A machine-learned model estimated all of the following values to approximate the stated functional; they are not calculations or measurements. Some random noise has been added.

With ML-predicted r²SCAN, the solute segregation energy (energy with the dopant at its preferred interface site less that with it in the semiconductor) for Be at a site normally held by Si at the interface of Si(111) with an overlayer of HfGe (remark: an idealized interface) is about -2.1 eV.
For a Li–Sc defect pair (Li_Ga–Sc_Ga) in zinc-blende GaAs (F-43m), we find the ML-predicted HSE binding energy (positive if they attract) (between neutral defects) to be 0.46 eV.
For a pair made of Ti at a substitutional site and Mn at a substitutional site (Ti_Ge–Mn_Ge) in germanium, ML-predicted HSE gives the association energy for neutral defects (positive means attraction) as 1.6 eV.
What does ML-predicted HSE give for the E_bind (neutral pair from neutral constituents, positive means attraction) of a Ba–Sc defect pair (Ba_{Ge}–Sc_{i}) in zincblende SiGe (F-43m, no. 216, ordered alloy)? 2.7 eV.
We report the ML-predicted HSE E$_b$ (isolated defects minus complex) for neutral pair from neutral constituents for F on O's site next to Nb on Ti's site in rutile TiO2 (P42/mnm) as 0.30 eV.
Evaluating the binding energy (positive if they attract) (between neutral defects) for Ca on Ge's site next to interstitial H in zinc-blende SiGe (F-43m, an ordered alloy) with ML-predicted HSE gives 2.2 eV.
We report the ML-predicted HSE binding energy Eb (neutral pair from neutral constituents, positive = bound) for a complex of the Cl interstitial and Ni on a lattice site in diamond-cubic Ge as about 0.71 eV.
We consider an interface holding 11.1 atoms of O per square nanometre between Au(001) and MnP-structured IrSi(011) (remark: this method has passed no lab check, and failed one on pairs that react), for which the ML-predicted r2SCAN+rVV10 relaxed work of separation (cost per unit area of detaching the film, with the impurity on the more favourable face) is 0.8 J m-2.
The ML-predicted r²SCAN data give the bulk-to-interface segregation energy for an interstitial Li atom placed at the Os-on-Si(001) interface (remark: an idealized interface) as about -1.0 eV.
The ML-predicted HSE pair binding energy (neutral defects, positive if bound) for As on Si's site next to interstitial Ru in zinc-blende SiGe (F-43m, an ordered alloy) is about 0.20 eV.
